Surrogate-model predictions (not first-principles results).

Crystal & Symmetry & Functional & Permittivity at 633 nm (ε1) \\
\hline
Hf4AlSi4 & #12 & ML-DFT-r2SCAN & 4.1 \\
Sc6PdGa5 & #65 & ML-DFT-r2SCAN & 0.1 \\